Within ML-r2SCAN meta-GGA, V_Ga⁰ in GaSi (space group Pnma) (Ga-rich limit) is found to have a defect formation energy of 1.11 eV.
Within ML-r2SCAN+U, a neutral O vacancy in CsLiOs2O8 (space group C2/m) (O-rich) is found to have a defect formation energy of 1.74 eV.
A neutral Se vacancy in Ba4YSbSe4 (space group I4/m) (Se-rich) was studied in ML-r2SCAN+rVV10, where its defect formation energy equals 4.91 eV.
Within ML-r2SCAN meta-GGA, V_In⁰ in InC (space group P-3) (In-rich limit) is found to have a defect formation energy of 1.19 eV.